Estimates, from a fitted model

# ML-estimated thermal conductivity [W/(m K)]; ML-estimated linear thermal expansion coefficient [10⁻⁶ K⁻¹]; ML-estimated volume per atom V₀ [Å³]
Gd2Sm2Lu2Si6O21 | 2.65 4.1 12.86
BaSb10Ge7 | 2.05 12.8 28.2
Bi2Ba3Te6 (bismuth barium telluride) | 0.68 17.3 38.1
Zn0.8Be0.2Se (zinc beryllium selenide) | 5.0 8.3 21.4
ZnGeS2 | 3.41 11.5 20.9
NaTe (sodium telluride) | 0.98 33.6 32.0
La2SnO4 (lanthanum tin oxide) | 2.01 10.4 17.56
ErHoLuFeSi4O14 | 4.27 4.4 12.06
MgP3SiY | 3.55 7.5 20.8
Zr4.2Ti2.8As4 (zirconium titanium arsenide) (No. 12) | 9.7 10.1 18.09
ordered Al0.75Ga1.25Se3 (No. 230) | 1.33 10.0 24.7
HfNiSb (hafnium nickel antimonide) (No. 216) | 12.4 10.7 17.67
SrZrSe2.78O0.22 | 0.90 13.4 24.9
Ta0.58Ti0.42B (tantalum titanium boride) | 56 6.0 10.85
Cu0.18HfSe1.7S0.3 | 1.35 10.1 23.0
Ba0.66Ca0.34F2 (barium calcium fluoride) | 2.77 20.6 16.97
SrGeN2 | 6.8 8.5 14.65
Sr4TbB3O10 | 1.50 9.7 13.66
Ga0.88Al1.12O3 (C2/m) | 14.0 5.3 9.79
CoSbSe | 6.3 10.4 18.25
Cs0.96Li0.04F (cesium lithium fluoride) | 0.67 34.3 26.7
Na3Ga3Si2Te10 | 0.81 18.4 31.6
Ta2PtSe6 (tantalum platinum selenide) | 5.3 12.6 21.7
Ce2Ti2O7 (cerium titanium oxide) | 1.95 10.7 12.56
VPOs | 8.7 7.9 13.18
CsGdW2O8 (cesium gadolinium tungsten oxide) (No. 15) | 2.65 12.4 14.38
Ge0.76Sn0.24 | 8.3 6.4 25.1
AgSbO2 | 1.34 13.8 16.15
Zn0.84Be0.016Cd0.024Mg0.12Se | 3.54 7.9 23.1
NaYbTe2 (sodium ytterbium telluride) | 1.26 21.6 30.5
FS (Aea2) | 1.90 37.9 20.0
HoHfSe4 (holmium hafnium selenide) | 1.62 10.3 25.3